Rough figures, taken from calculations and perturbed at random.

For the ideal work of separation (unrelaxed) for 1L PdSe2 contacted by Nb(110) (remark: the sheet didn't stay whole), the approximate r2SCAN+rVV10 value is about 5.15 J m-2.
The approximate r2SCAN meta-GGA number for the work of separation W_sep without relaxation of the a-ZrO2–crystalline Ta3Ti interface, interfacial oxygen 4.5 nm⁻² (remark: a learned potential made the glass) is 3.52 J m-2.
Approximate r2SCAN meta-GGA puts the work of separation W_sep without relaxation for the a-HfO2–Ni3Ir interface (remark: a learned potential made the glass) at about 1.25 J m-2.
The approximate r2SCAN+rVV10 ideal work of separation (unrelaxed) for 1L Bi2Te3 contacted by Au(100) is 1.39 J m-2.
We report the approximate r2SCAN meta-GGA work of separation W_sep without relaxation for the a-HfO2–crystalline Nb3TiC4 interface, interfacial oxygen 4.5 nm⁻² (remark: a learned potential made the glass) as about 3.58 J m-2.
Modelling the a-ZrO2–crystalline HfAlN2 interface, interfacial oxygen 2 nm⁻² (remark: a learned potential made the glass) with approximate r2SCAN meta-GGA, one finds that the work of separation W_sep without relaxation is about 4.28 J m-2.
